# Learned estimates of DFT results for known or invented materials (not simulated directly)

Crystal	Space group	System	Method	Result
Ca2GeBr6	P-31m	-	ML-r2SCAN+rVV10	mean electron mass 1.1 electron masses
CuSO4	Pnma	at 300 K	ML-DFT-r2SCAN	isotopically pure lattice thermal conductivity 2.5 W/(m K)